Machine-learning estimates, not calculations

ferroelectric orthorhombic HfO2, nearest-neighbor pair of interstitial N and Sc on the Hf site by ML-HSE06 -> charge-conserving binding energy for Sc_Hf(-1) + N_i(-1) → Sc_Hf–N_i(-2) -0.06 eV
BeO (P63mc), C migration by the interstitial mechanism, wurtzite, charge +4 by ML-predicted HSE06 -> migration barrier 2.67 eV
CaF2 (Fm-3m), 0 state of S_F + V_F complex, fluorite-type by ML-HSE06 -> migration enthalpy 1.8 eV
SiC (P63mc), mobile interstitial Ni with charge +1, 4H by ML-estimated r2SCAN -> rate-limiting migration barrier 1.65 eV
hexagonal La2O3 (P-3m1), P_La substitutional defect directly beside the Mn_La substitutional defect by estimated HSE06 (remark: shallow levels aren't counted) -> E_C − ε(+4/+3) 4.68 eV
wurtzite ZnO (P63mc), S atom occupying an O site beside C replacing an O atom by ML-estimated HSE06 -> E_B (neutral) 0.44 eV
InGaZnO4 (P2/m), Be at a site normally held by Ga paired with S occupying one O site at nearest-neighbour distance, an ordered alloy by ML-predicted HSE06 -> binding energy (positive if they attract) (Be_Ga(-1) + S_O(+4) → Be_Ga–S_O(+3)) 2.94 eV
tetragonal SrTiO3, La on Sr's site next to Zn on Sr's site by ML-HSE06 -> binding energy (positive if they attract) (Fermi level at the conduction band's bottom) -0.01 eV
Si2N2O (Cmc21), P in place of one O atom beside Hf substituting for Si by ML-estimated HSE06 -> binding energy (attraction positive) for Hf_Si(0) + P_O(+1) → Hf_Si–P_O(+1) 0.54 eV
fcc Rh, Pd_Rh–V_Rh pair by ML-predicted r2SCAN -> long-range migration barrier 1.82 eV
2H-MoS2, nearest-neighbor pair of a F atom at an interstitial site and Mg replacing a Mo atom by surrogate HSE06 -> defect-pair binding energy for Mg_Mo(-1) + F_i(-1) → Mg_Mo–F_i(-2) 0.31 eV
AlN (P63mc), I migration by the interstitial mechanism, wurtzite, charge +1 by ML-estimated HSE06 -> migration enthalpy 1.6 eV